formula  symmetry  functional  optical constant n at 589 nm
Ca1 Se3 Te1  No. 8  ML-r²SCAN+rVV10 shifted to the HSE06 gap  4.24
Li1 Np3 O12 Rb4  No. 229  ML-r²SCAN shifted to the HSE06 gap  2.06
Ca4 O1 S1 Se2  No. 74  ML-r²SCAN+rVV10 shifted to the HSE06 gap  2.25
Ag4 Li6 S3 Se2  No. 146  ML-r²SCAN+rVV10 shifted to the HSE06 gap  2.61
C₁₀H₁₀P₄O₄S₂  No. 14  ML-r²SCAN+rVV10 shifted to the HSE06 gap  1.97
I3 In1 K2  No. 71  ML-r²SCAN+rVV10 shifted to the HSE06 gap  2.12
Cr4 Ge2 O15 Pr1 V3  No. 146  ML-r²SCAN+U shifted to the HSE06 gap  2.33
Cs1 Rb1 Se3 Si1  No. 1  ML-r²SCAN+rVV10 shifted to the HSE06 gap  2.07